Machine-learning estimates, not calculations

Compound, Theory, Remark, Interfacial work of separation [J m⁻²]
rhombohedral Bi3Se4(0001) on a tetragonal CrO2(100) substrate, ML-predicted r2SCAN+rVV10, -, 0.6
tetragonal MnIr(101) on an orthorhombic AlInN2(100) [wurtzite (11-20)] substrate, ML-predicted r2SCAN+rVV10, this method failed a lab check: work of separation, 2.5